Estimates, from a fitted model

ML-estimated band gap [eV]
Au2CrCl2, 1.68
CaY2Cu2Sn2S4, 1.12
Li4Sc2Si4O13 (Pna21, #33), 7.05
AsRhS, 1.32
K2Mg3Se4, 3.56
KSrScS3, 3.17
Zn0.99In0.01P0.01O0.99, 3.26
Te6GaAg9, 0.53